Estimates for ideal, clean interfaces

{"compound": "NaCl-type KI(100)/monoclinic ZrS3(001)", "method": "ML-estimated r²SCAN+rVV10", "interfacial work of separation [J/m2]": 0.25}
{"compound": "cubic ZrRu(100)/3C-Ag(111)", "method": "ML-estimated r²SCAN+rVV10", "interfacial work of separation [J/m2]": 2.83}
{"compound": "trigonal ZrSe2(0001)/monoclinic Sc2Si2O7(010)", "method": "ML-estimated r²SCAN+rVV10", "interfacial work of separation [J/m2]": 0.41}
{"compound": "Ir(001) bonded to MgB-terminated MgB2(10−14) (aluminium diboride type)", "method": "ML-estimated r²SCAN+rVV10", "remark": "this method has passed no lab check, and failed one on pairs that react", "interfacial work of separation [J/m2]": 4.24}
{"compound": "tetragonal Sn(101)/tetragonal NbRu(110)", "method": "ML-estimated r²SCAN+rVV10", "interfacial work of separation [J/m2]": 3.05}
{"compound": "tetragonal ZrH2(101)/tetragonal CuAu(101)", "method": "ML-estimated r²SCAN+rVV10", "interfacial work of separation [J/m2]": 2.4}
{"compound": "tetragonal FePd(001)/cubic ScPt3(100)", "method": "ML-estimated r²SCAN+rVV10", "interfacial work of separation [J/m2]": 4.88}
{"compound": "hexagonal Ru(0001)/orthorhombic Sb2Se3(100)", "method": "ML-estimated r²SCAN+rVV10", "remark": "this method failed a lab check: work of separation", "interfacial work of separation [J/m2]": 1.93}